About these data: all values are estimated by a machine-learned model of the named method and are neither calculated nor measured. Some random noise has been added.

For the Al(001)-on-C40-type TaSi2(11-21) interface carrying 6.1 atoms/nm² of B (remark: this method has passed no lab check, and failed one on pairs that react), the relaxed interfacial work of separation expected from ML-estimated r2SCAN+rVV10 is 2.4 J/m².
For the relaxed separation energy per unit area of Au(001) in contact with rock salt-type MgO(001) across an interface containing B at a dose of 5.1e14 cm^-2 (remark: this method failed a lab check: a work of adhesion's change between two substrates), ML-estimated r2SCAN+rVV10 yields about 1.1 J/m2.
The ML-estimated r2SCAN relaxed separation work for the CoAl(110)/Hf-ended aluminium diboride-type HfB2(0001) boundary decorated with B at 9.4 atoms per nm² (remark: not checked against measurements) is 4.2 J/m2.
For a system consisting of an overlayer of Ag(111) on tugarinovite-type MoO2(010) with P impurities at 6.5e14 cm⁻² at the buried interface (remark: this method has passed no lab check, and failed one on pairs that react), the ML-estimated r2SCAN+rVV10 relaxed work of separation (cost per unit area of detaching the film, with the impurity on the more favourable face) is 0.9 J/m2.
The ML-estimated r2SCAN functional places the film-substrate work of separation (including relaxation, with the impurity remaining on the surface where it is more stable) for Au(111) on TaSi2(10-11) (C40 structure) with a sheet density of 1.4e15 Cr atoms per cm² where the two meet (remark: not checked against measurements) at 2.4 J/m².
Turning to the Rh(111)/rock salt-type KBr(001) interface after the addition of 3.5e14 S atoms per square centimetre (remark: not checked against measurements), the ML-estimated r2SCAN interfacial work of separation amounts to about 0.0 J/m².
We report the ML-estimated r2SCAN relaxed work of separation (cost per unit area of detaching the film, with the impurity on the more favourable face) for quartz-type SiO2(0001) coated with Ag(001), with Cl at a dose of 9.7e14 cm^-2 at the boundary (remark: not checked against measurements) as 0.1 J/m2.
In the case of CuPd(110) bonded to rutile-type MgF2(101) with 0.81 ML of Zr in between (remark: not checked against measurements), the relaxed film-substrate work of separation from ML-estimated r2SCAN is 1.2 J/m².
Q: What is the ML-estimated r2SCAN+rVV10 relaxed film-substrate work of separation for an interface holding Al at a coverage of 0.38 ML between In(101) and rock salt-type SrO(001) (remark: this method failed a lab check: a work of adhesion's change between two substrates)? A: about 1.0 J/m2.
We consider TiN(001) on Si-ended A15-type V3Si(111) with Cl impurities at 1.1e15 cm⁻² trapped beneath the film (remark: not checked against measurements), for which the ML-estimated r2SCAN film-substrate work of separation (including relaxation, with the impurity remaining on the surface where it is more stable) is 0.3 J/m².
For V(110) bonded to TiO2(100) (rutile structure) with 6.2 Al atoms per square nanometre in between (remark: this method failed a lab check: a work of adhesion's change between two substrates), we find the ML-estimated r2SCAN+rVV10 work of separation after relaxation to be about 1.99 J/m².
With the ML-estimated r2SCAN functional, the film-substrate work of separation (including relaxation, with the impurity remaining on the surface where it is more stable) for the W(110)/SrO-ended SrTiO3(001) (cubic perovskite structure) interface after the addition of a sheet density of 6.6e14 C atoms per cm² (remark: not checked against measurements) works out to 0.9 J/m².
With ML-estimated r2SCAN, the relaxed interfacial work of separation for a film of Cr(110) on anti-CdI2-type Ta2C(01-11) with O at a coverage of 0.57 ML at the interface (remark: not checked against measurements) is 2.48 J/m2.
The ML-estimated r2SCAN result for the work of separation (relaxed separated slabs minus the joined interface, per unit area, with the impurity on its preferred side) of the Fe(110)/NaCl(110) (rock salt structure) junction incorporating 1/3 ML of S (remark: not checked against measurements) is 0.1 J/m2.
